film of sodium on indium arsenide (001) by ML-r²SCAN => interface energy -0.9 J/m²
film of LaCu₂ on 3C-SiC(110) by ML-r²SCAN => interface energy 1.6 J/m²